Approximate values from a learned model for possibly hypothetical materials:

## Ge–Si–Sb–Se glass (21 at.% Ge, 4 at.% Si, 9 at.% Sb and 66 at.% Se)
ML-hybrid DFT (HSE06) results
remark: a learned potential made the glass
estimated band gap excluding tail states: 2.28 eV

## ZnSr$_{2}$Sb$_{2}$ (Ibam)
ML-r²SCAN+rVV10 results
hole effective mass m$_{p}$*: 0.43 m_e

## CrNb4S8 (P63/mmc), (0001) surface
ML-DFT (r2SCAN) results
surface energy: 0.65 J/m²

## cobalt(II) oxide (P4$_{2}$/mnm), (100) slab
ML-r²SCAN+U results
ionization potential (IP): 5.13 eV

## BiPdBa (Pnma), (011) slab
ML-DFT (r2SCAN) results
surface energy: 0.51 J/m²

## TaV$_{10}$ (C2/m)
ML-DFT (r2SCAN) results
plasma frequency: 4.31 eV

## interface between crystalline MoCr and a-ZrO$_{2}$
ML-DFT (r2SCAN) results
remark: a learned potential made the glass; this method failed a lab check
Φ$_{m}$,eff: 3.89 eV

## Zn$_{4}$SeTe$_{3}$ (P-43m), Zn hopping between interstitial positions, ion charge: 2, path: the easiest
ML-HSE06 on a learned potential's paths results
activation barrier for hopping: 0.52 eV

## interface of In$_{0.1875}$Al$_{0.1875}$Ga$_{0.625}$N with AlN, strained to GaN (10−10)
ML-HSE06 + SOC results
remark: this method failed a lab check
E$_{v}$(first layer) - E$_{v}$(second layer): 0.65 eV

## Pd$_{6}$Fe$_{28}$Ga$_{2}$Cd$_{5}$Cr$_{3}$ (Immm), (001) slab
ML-DFT (r2SCAN) results
workfunction: 4.21 eV

## calcium metatantalate (Pbcn)
ML-hybrid DFT (HSE06) results
ion-clamped dielectric constant: 3.85

## Ni$_{14}$HfSr$_{3}$O$_{28}$ (P2/c)
ML-r²SCAN+U results
conduction-band effective mass: 3.7 m_e

## Al$_{3}$Be$_{2}$LiK$_{2}$H$_{16}$ (R-3m), (10-14) slab
ML-DFT (r2SCAN) results
ionization potential (IP): 6.12 eV

## Ge$_{0.41}$Al$_{0.31}$Ta$_{0.28}$O$_{x}$ glass
an ML model of a learned potential results
dens.: 4.40 g/cm^3

## C$_{8}$H$_{12}$CdN$_{6}$O$_{4}$Se$_{2}$ (P2$_{1}$/c)
ML-r²SCAN+rVV10 results
conduction-band effective mass: 5.8 m_e

## Zn$_{14}$InSb$_{7}$Ir$_{7}$ (Pnma)
ML-r²SCAN+rVV10 results
bulk modulus B$_{0}$: 127 GPa

## Sn$_{5}$InTe$_{4}$ (I4/mmm)
ML-rev-vdW-DF2 results
estimated E$_{gap}$: 0.00 eV

## CrY$_{2}$Te$_{4}$SeO$_{13}$ (Aem2), neutral Te vacancy (VTe), tellurium-rich environment
ML-r²SCAN+rVV10 results
energy of formation: 2.22 eV

## HoS$_{4}$Sb$_{2}$ (Pnma), (210) slab
ML-DFT (r2SCAN) results
workfunction: 4.74 eV

## ScZr2TiO (P4/mmm)
ML-hybrid DFT (HSE06) results
estimated E$_{gap}$: 0.00 eV

## Nb$_{2}$Tl$_{5}$S$_{4}$Cl$_{9}$ (Immm), Nb vacancy (VNb)
ML-DD-RSH-CAM results
remark: further charges may be stable
transition level ε(0/−) measured from the VBM: 0.89 eV

## interface of KNbO$_{3}$ with BaZr$_{x}$Ti$_{1-x}$O$_{3}$ (x = 0.75), strained to Ba$_{0.5}$Pb$_{0.5}$TiO$_{3}$ (001)
an ML model of a dielectric-dependent hybrid + SOC results
remark: this method failed a lab check
E$_{v}$(first layer) - E$_{v}$(second layer): 0.22 eV

## Nb6VIn (Pm-3), (111) surface
ML-RPBE results
sulfur adsorption energy calculated with the RPBE functional: -3.17 eV

## R-3m Ba3Nb2O8(0001) on R-3m Bi2Te2Se(0001)
ML-r²SCAN+rVV10 with HSE06 band edges results
E$_{v}$(film) - E$_{v}$(substrate): -0.68 eV

## SiC(110) (zinc blende type) covered by Ag(111)
ML-r²SCAN+rVV10 with HSE06 band edges results
barrier height Φ$_{Bn}$: 0.56 eV

## Al$_{7}$ScN$_{8}$ (Cm), substitutional B on the N site (BN)
ML-hybrid DFT (HSE06) results
remark: further charges may be stable
transition level ε(+/0) measured from the VBM: 1.88 eV

## Ag$_{2}$Nb (P4/nmm)
ML-DFT (r2SCAN) results
plasma frequency: 5.63 eV

## MnNb$_{2}$B$_{2}$ (Immm)
ML-DFT (r2SCAN) results
shear modulus G: 174 GPa

## FeNb$_{4}$Ge (P4$_{2}$/mcm)
ML-r²SCAN, quasi-harmonic to first order results
mean linear thermal expansion coefficient at 300 K from r2SCAN: 7.1 ppm/K

## X2 oxyorthosilicate-structured Y$_{2}$SiO$_{5}$(−111) covered by Tl(0001)
ML-r²SCAN+rVV10 with HSE06 band edges results
barrier height Φ$_{Bn}$: 2.73 eV

## NbW on amorphous HfO2
ML-DFT (r2SCAN) results
remark: a learned potential made the glass
unrelaxed work of separation: 3.05 J/m²

## face-centered cubic platinum, dilute Ga impurity
ML-DFT (r2SCAN) results
heat of solution with respect to the pure elemental solute: -1.84 eV